{"compound": "tetragonal ZnSi2Te(112) slab", "space_group": "I-42d", "method": "ML-r²SCAN+rVV10", "surface energy [J m-2]": 0.79}
{"compound": "triclinic Ca8SiTeS9(001) slab", "space_group": "P-1", "method": "ML-r²SCAN", "surface energy [J m-2]": 0.44}
{"compound": "trigonal Ir3Zn2Mn(10-13) slab", "space_group": "P-3m1", "method": "ML-r²SCAN", "surface energy [J m-2]": 2.28}
{"compound": "Cs2Mo2O7", "space_group": "P-1", "system": "(100) surface", "method": "ML-GGA-PBEsol", "surface energy [J m-2]": 0.13}
{"compound": "rhombohedral Hf5Si(11-20) slab", "space_group": "R32", "method": "ML-r²SCAN", "surface energy [J m-2]": 2.00}
{"compound": "hexagonal Ti12Co4Pb3C(11-20) slab", "space_group": "P-6m2", "method": "ML-GGA-PBEsol", "surface energy [J m-2]": 1.81}
{"compound": "Sc2V4O9", "space_group": "C2/c", "system": "(100) surface", "method": "ML-r²SCAN+U", "surface energy [J m-2]": 1.46}
{"compound": "monoclinic Ir8InSi2(40-1) slab", "space_group": "C2/m", "method": "ML-r²SCAN", "surface energy [J m-2]": 2.06}
{"compound": "tetragonal SrCuSn(100) slab", "space_group": "P4/nmm", "method": "ML-r²SCAN", "surface energy [J m-2]": 0.79}
{"compound": "hexagonal Ni5Al6O12(11-22) slab", "space_group": "P-62m", "method": "ML-r²SCAN", "surface energy [J m-2]": 1.51}
{"compound": "W3O4F", "space_group": "Cmcm", "system": "(130) surface", "method": "ML-GGA-PBEsol", "surface energy [J m-2]": 1.25}
{"compound": "ZnHgS2", "space_group": "I-42d", "system": "(103) surface", "method": "ML-r²SCAN+rVV10", "surface energy [J m-2]": 0.60}
{"compound": "cubic Ni6RuZn(110) slab", "space_group": "Fm-3m", "method": "ML-r²SCAN", "surface energy [J m-2]": 2.43}
{"compound": "orthorhombic Pd6AuZn5(112) slab", "space_group": "Immm", "method": "ML-r²SCAN", "surface energy [J m-2]": 1.42}
{"compound": "cubic Mg4OTe3(210) slab", "space_group": "P-43m", "method": "ML-r²SCAN", "surface energy [J m-2]": 0.41}
{"compound": "rhombohedral CaY2Ag12Hg(0001) slab", "space_group": "R-3m", "method": "ML-r²SCAN", "surface energy [J m-2]": 0.87}
{"compound": "cubic Nb6ScSb(211) slab", "space_group": "Pm-3", "method": "ML-GGA-PBEsol", "surface energy [J m-2]": 2.07}
{"compound": "PbRh3O6", "space_group": "Cmcm", "system": "(010) surface", "method": "ML-r²SCAN+rVV10", "surface energy [J m-2]": 0.47}
{"compound": "cubic NaLaTe2(311) slab", "space_group": "Fd-3m", "method": "ML-r²SCAN", "surface energy [J m-2]": 0.46}
{"compound": "tetragonal MnAs3(112) slab", "space_group": "I4/mmm", "method": "ML-r²SCAN", "surface energy [J m-2]": 0.39}
{"compound": "tetragonal Sr2IrC(110) slab", "space_group": "I-42d", "method": "ML-GGA-PBEsol", "surface energy [J m-2]": 0.68}
{"compound": "monoclinic Li2TbYSe4(31-1) slab", "space_group": "Cm", "method": "ML-r²SCAN+rVV10", "surface energy [J m-2]": 0.59}
{"compound": "monoclinic Ba4Nb25O40(101) slab", "space_group": "P2/m", "method": "ML-r²SCAN", "surface energy [J m-2]": 1.15}
{"compound": "monoclinic Cs3GaSe3(100) slab", "space_group": "P21/c", "method": "ML-r²SCAN+rVV10", "surface energy [J m-2]": 0.24}